Note: every value here is a machine-learned estimate of the named method's result; none was calculated or measured. Some random noise has been added.

At the ML-estimated r2SCAN level, the dopant segregation energy (positive if the dopant prefers the semiconductor interior to every interface site) for Al on a host lattice site at the plane of contact between Ta5Si3 and Si(111) (remark: an idealized interface) is about -1.3 eV.
Our ML-estimated r2SCAN estimate of the segregation energy per atom (most stable interface position minus a position inside the semiconductor) for a substitutional B atom sitting between the WSi2 film and the Ge(110) surface (remark: an idealized interface) is about -0.5 eV.
This section concerns the Se_Si substitutional defect at the plane of contact between Ru and Si(111) (remark: an idealized interface), whose segregation energy per atom (most stable interface position minus a position inside the semiconductor) in ML-estimated r2SCAN is -1.8 eV.
The solute segregation energy (energy with the dopant at its preferred interface site less that with it in the semiconductor) obtained with ML-estimated r2SCAN for an extra Al atom between lattice sites at the interface that Si(001) forms with CuSe2 (remark: an idealized interface) is -5.04 eV.
For a system consisting of a substitutional C atom in the interfacial region of LaCu2/Ge(110) (remark: an idealized interface), the ML-estimated r2SCAN segregation energy (dopant energy at the best interface site minus that inside the semiconductor) is about -1.2 eV.
Property: best-site segregation energy; system: a single vanadium interstitial at an interface site in the Ga/Si(001) stack (remark: an idealized interface); ML-estimated r2SCAN value: about -1.7 eV.
Question: For an interface between amorphous Zr0.9Al0.1O1.95 and Si(001) containing one vanadium atom in an interstitial position (remark: an idealized interface; a learned potential made the glass), what is the best-site segregation energy in ML-estimated r2SCAN? Answer: about -0.1 eV.
ML-estimated r2SCAN | the Bi-on-Si substitution at the buried interface of VGe2-covered SiGe(001) (remark: an idealized interface) | segregation energy (minimum dopant energy over interface sites minus its energy within the semiconductor) | about -1.1 eV
ML-estimated r2SCAN minimum segregation energy (interface minus semiconductor interior, at the most favourable site) for the H interstitial at the plane of contact between Gd5Si3 and Si(111) (remark: an idealized interface): -1.6 eV.
We report the ML-estimated r2SCAN segregation energy (dopant energy at the best interface site minus that inside the semiconductor) for Ga occupying one Si site at the Si(110) face beneath a layer of Ti3Pd5 (remark: an idealized interface) as -0.9 eV.
For the minimum segregation energy (interface minus semiconductor interior, at the most favourable site) of the ZrGe (FeB type)/Ge(001) interface with P substituting for Ge (remark: an idealized interface), ML-estimated r2SCAN yields about -1.9 eV.
Entry for an interstitial Ta atom at the Si(111) face beneath a layer of Ru (remark: an idealized interface): ML-estimated r2SCAN dopant segregation energy (positive if the dopant prefers the semiconductor interior to every interface site) = -2.7 eV.
This section concerns interstitial Ti where amorphous La0.8Si0.2O1.6 meets Si(001) (remark: an idealized interface; a learned potential made the glass), whose interfacial segregation energy (energy at the preferred interface site, taking the semiconductor interior as zero) in ML-estimated r2SCAN is 0.46 eV.
Q: What is the ML-estimated r2SCAN best-site segregation energy (interface minus semiconductor interior) for V3Pd on Si(110) with an extra Zn atom between lattice sites at the interface (remark: an idealized interface)? A: about -1.8 eV.
Turning to substitutional Be on the Si site where PdSn (relaxed from COD 9008938) meets Si(111) (remark: an idealized interface), the ML-estimated r2SCAN segregation energy (final minus initial energy as the dopant leaves the semiconductor interior for the best interface site) amounts to -1.8 eV.
